# Predictions of a model fitted to DFT for possibly hypothetical materials (not simulated directly)

1. SrMgCu4O7 in P-6m2, No. 187: ML-r2SCAN+U bulk modulus 123 GPa
2. Li2GeO3 (lithium metagermanate) in Cmc2_1, No. 36: ML-r²SCAN bulk modulus 77 GPa
3. FrNaPbS3 in P-1, No. 2: ML-r²SCAN electron band mass 0.54 mₑ
4. Zr12Zn3Al in P4/mmm, (212) surface: ML-r²SCAN surface energy σ 1.82 J m⁻²
5. Li6Mg3CrGe2O12 in Pm, No. 6: ML-r2SCAN+U (remark: without LO-TO splitting) highest Γ-point phonon frequency 805 1/cm
6. LaGaO3/La0.5Y0.5ScO3 on LaGaO3(001): an ML model of a dielectric-dependent hybrid + SOC (remark: this method failed a lab check) band offset CBM(La0.5Y0.5ScO3) − CBM(LaGaO3) 0.66 eV
7. YAsS3 in Pnma, interstitial H, in the growth that favours it most: ML-r2SCAN+rVV10 with HSE06 band edges (remark: further charges may be stable) formation energy ΔE_f with the Fermi level at the center of the bandgap 0.76 eV
8. Ba2TaO3N(010) surface in Cmcm, No. 63, from the bulk band edges: ML-HSE valence band maximum below the vacuum level 2.88 eV
9. BaLaScS4(001) surface in P2_1/m, No. 11, from the bulk band edges: ML-HSE valence band maximum below the vacuum level 3.79 eV
10. Ba2Ge in Pnma, No. 62, hydrogen replacing germanium: ML-r2SCAN with HSE06 band edges (remark: further charges may be stable) (0/-) acceptor level above the valence band 0.44 eV
11. InAl3P4 in P-43m, No. 215, migration of the aluminum vacancy, ion charge: 3, path: the easiest: ML-r2SCAN on a learned potential's paths migration energy ΔE_m 1.91 eV
12. CsSrH2F in P4/mmm, No. 123, vacancy on the strontium sublattice: ML-HSE (remark: further charges may be stable) (+/0) donor level above the valence band 1.02 eV
13. NiN2O4(011) surface in P2_1/c, No. 14: ML-r2SCAN+U valence band maximum below the vacuum level 6.93 eV
14. K0.5Ag0.5NbO3/Sr0.5Pb0.5Hf0.5Ti0.5O3 grown on Ba0.5Pb0.5TiO3(001): an ML model of a dielectric-dependent hybrid + SOC (remark: this method failed a lab check) band offset VBM(K0.5Ag0.5NbO3) − VBM(Sr0.5Pb0.5Hf0.5Ti0.5O3) -0.63 eV
15. KHf2Zr4As3Te6 in Amm2, neutral Zr vacancy, Zr-rich: ML-r²SCAN formation energy 3.40 eV
16. Bi4CS in P2/m, No. 10, neutral vacancy on the bismuth sublattice, Bi-rich regime: ML-r²SCAN formation energy 0.67 eV
17. SrMgPt2Y2 in P-3m1, No. 164: ML-r²SCAN rigidity modulus 19.2 GPa
18. amorphous Tm0.6Ga0.4O1.5/AlGaAs2: ML-r2SCAN with hybrid band edges (remark: a learned potential made the glass; this method failed a lab check; 4f levels left out) band offset CBM(Tm0.6Ga0.4O1.5) − CBM(AlGaAs2) 0.55 eV
19. amorphous LaHfAlSiON (25.4 at.% La, 6.3 at.% Hf, 4.8 at.% Al, 3.2 at.% Si, 52.5 at.% O and 7.8 at.% N): ML-r2SCAN+rVV10 (remark: a learned potential made the glass) Young's modulus of elasticity 89 GPa
20. Li6BeZrF12 in I4_1/amd, No. 141, neutral vacancy on the fluorine sublattice, F-rich regime: ML-r²SCAN formation energy 6.74 eV
21. MgZr3 in Pm-3m, neutral Zr vacancy, Zr-rich: ML-r²SCAN formation energy 2.07 eV
22. Ca2RuRh3As4 in P-4m2, No. 115: ML-r²SCAN bulk modulus 130 GPa
23. Hf6Zr5AlCd3Ru6 in R3m, No. 160: ML-r²SCAN bulk modulus 145 GPa
24. Ta2Pd3S8 in Pbam, No. 55, vacancy on the tantalum sublattice: ML-HSE (remark: further charges may be stable) (0/-) acceptor level above the valence band 0.90 eV